# Learned estimates of DFT results for possibly hypothetical materials (not simulated directly)

When cubic BiK$_2$O$_6$Pa (#225) is calculated with ML-r2SCAN meta-GGA, the optical dielectric constant is 4.51.
When orthorhombic CuHfKSTe$_2$ (#63) is calculated with ML-r2SCAN and r2SCAN+rVV10, the ε(0) is 32.4.
We ran ML-r2SCAN meta-GGA on tetragonal Rh$_3$RuSc$_4$ (#139) and found that its estimated band-gap energy is 0.00 eV.
We ran ML-r2SCAN meta-GGA on a (010)-oriented orthorhombic MgO$_6$V$_2$ surface (#60) and found that its E$_{vac}$ − E$_{VBM}$ is 8.26 eV.
When a (100)-oriented triclinic AgAs$_2$F$_{12}$ surface (#2) (from the bulk band edges) is calculated with ML-r2SCAN+rVV10, the E$_{vac}$ − E$_{VBM}$ is 10.16 eV.
We ran ML-HSE06 hybrid DFT on amorphous La42Al42Sb16 oxide (remark: a learned potential made the glass) and found that its estimated band gap E$_g$ including band-tail states is 4.85 eV.
When the AlAs$_{1-x}$Sb$_x$ (x = 0.125)/In$_x$Ga$_{1-x}$P (x = 0.25) heterojunction, strained to AlP (001) is calculated with ML-HSE06 + SOC (remark: this method failed a lab check), the valence-band edge of AlAs$_{0.875}$Sb$_{0.125}$ above that of In$_{0.25}$Ga$_{0.75}$P is 0.32 eV.
When the AlAs$_{1-x}$Sb$_x$ (x = 0.4375)/Al$_{0.125}$Ga$_{0.875}$As$_{0.375}$Sb$_{0.625}$ heterojunction, strained to InP (110) is calculated with ML-HSE06 + SOC (remark: this method failed a lab check), the conduction-band edge of Al$_{0.125}$Ga$_{0.875}$As$_{0.375}$Sb$_{0.625}$ above that of AlAs$_{0.5625}$Sb$_{0.4375}$ is -0.15 eV.